Surrogate-model predictions

Crystal & Functional & Remark & Ideal work of separation [J m-2] \\
\hline
Fm-3m Au(100) on R-3m LiCoO2(0001) & ML-estimated r2SCAN+rVV10 & this method failed a lab check: work of separation & 0.97 \\
Ge2ON2(110)/HfSe3(001) stack & ML-estimated r2SCAN+rVV10 & - & 0.37 \\
KTaO3(110)/SrCuAs(10-10) stack & ML-estimated r2SCAN+rVV10 & - & 0.72 \\
P63/mcm Hf5Ge3(10-10) on Fd-3m MgAl2O4(110) & ML-estimated r2SCAN+rVV10 & this method failed a lab check: work of separation & 2.17 \\
YMg(110)/RbTbSe2(10-14) stack & ML-estimated r2SCAN+rVV10 & this method failed a lab check: work of separation & 0.93 \\
Cu(001)–corundum-structured Al2O3(01−12) interface & ML-estimated r2SCAN+rVV10 & this method failed a lab check: a work of adhesion's change between two substrates & 1.14 \\
Pt(110)/trigonal La2O3(0001) stack & ML-estimated r2SCAN+rVV10 & this method failed a lab check: work of separation & 1.55 \\
R-3m PtCoO2(0001) on P-421c Pd4Se(110) & ML-estimated r2SCAN+rVV10 & - & 4.56 \\